Learned estimates of DFT results for possibly hypothetical materials (not first-principles results):

ML-HSE06 predicts that Pd₃Se₈Ta₂ (space group Pbam, orthorhombic) has an estimated bandgap energy of 1.15 eV.
ML-r2SCAN+rVV10 predicts that KO₄PdV (space group C2/m, monoclinic) has an electron band mass of 3.4 m_e.
ML-r2SCAN predicts that a (101)-oriented Al₆GaGeSc₂ surface (space group Immm, orthorhombic) has a surface energy γ of 1.11 J m-2.
an ML model of the study of adsorption in HSE06+D4 (starting from r2SCAN's structures) gives a (013)-oriented GaLa₂Mg₃ surface (space group Fmmm, orthorhombic) a HSE06+D4 adsorption energy of hydrogen of -0.94 eV.
ML-r2SCAN predicts that a (111)-oriented ClRh₆Ru₂ surface (space group Fm3̄m, cubic) has a r²SCAN adsorption energy of S of -2.05 eV.
ML-r2SCAN predicts that a neutral O vacancy in SrSnO3 (space group Pnma) (O-rich) has a formation enthalpy of 4.70 eV.
ML-r2SCAN+rVV10 predicts that K(110)/Hf-terminated SrHfO₃(010) (orthorhombic perovskite type) (remark: this method failed a lab check) has an interface separation energy of 0.71 J m-2.
ML-HSE06 gives Rh on Ca's site in CaH2 (space group Pnma) (remark: further charges may be stable) a (+/0) charge transition level above the VBM of 1.76 eV.
ML-r2SCAN+rVV10 predicts that Pb2Po4I (space group C2) has a shear modulus of elasticity of 9.4 GPa.
ML-r2SCAN predicts that CdGe₂O₃S₂ (space group P2₁/c, monoclinic) has a hole effective mass of 4.5 m_e.
an ML model of a learned potential gives a-Se₀.₆₂Ge₀.₂Sb₀.₁Ga₀.₀₈ a dens. of 4.54 g/cm^3.
ML-HSE06 predicts that the (121) surface of HoGaO3 (space group Pnma) (from the bulk band edges) (remark: 4f levels left out) has an IP of 8.17 eV.
ML-r2SCAN+rVV10 predicts that Pb(111)/VB(111) (CrB type) (remark: this method failed a lab check) has an interface separation energy of 1.79 J m-2.
ML-r2SCAN with HSE06 band edges predicts that a P(S) center in CaCu₂S₂ (space group P3̄m1, trigonal) (growth conditions giving the lowest defect formation energy) (remark: further charges may be stable) has a defect formation energy at mid-gap of 0.88 eV.
ML-r2SCAN+rVV10 predicts that Ru(0001)/SrO-terminated SrTiO₃(001) (cubic perovskite type) (remark: this method failed a lab check) has an interface separation energy of 0.88 J m-2.
ML-r2SCAN+rVV10 gives the tetragonal ZnSiAs₂(100)/hexagonal Ti₂AlC(0001) interface (remark: this method failed a lab check) a work of separation per unit area of 3.20 J m-2.
ML-r2SCAN+rVV10 predicts that As₂Ge₂S (space group Pnma, orthorhombic) has a shear modulus of elasticity of 19.1 GPa.
ML-r2SCAN predicts that TaCuAsSe2O3 (space group C2/c) has a mean linear CTE at 300 K of 10.2 ppm/°C.
ML-r2SCAN gives GdSn22AsSe48 (space group Cm) a formation energy from the elements of -0.43 eV/atom.
ML-r2SCAN gives amorphous Co₀.₆₃Hf₀.₂Ta₀.₀₉Nb₀.₀₈ alloy (remark: a learned potential made the glass) a dens. of 11.54 g/cm^3.
ML-r2SCAN predicts that Cu₅Sc₆Si (space group Cmmm, orthorhombic) has a plasma energy ħω_p of 3.42 eV.
ML-r2SCAN with HSE06 band edges predicts that Ga on Ge's site in TiPtGe (space group F-43m) (remark: further charges may be stable) has an acceptor ionization energy (0/-) of 0.01 eV.
ML-r2SCAN+rVV10 gives the trigonal PdTe₂(0001)/hexagonal TaB₂(0001) interface (remark: this method failed a lab check) a work of separation per unit area of 2.69 J m-2.
ML-r2SCAN predicts that a (0001)-oriented Rh₅Sb₂SnY surface (space group R3m, rhombohedral) has a surface energy γ of 1.19 J m-2.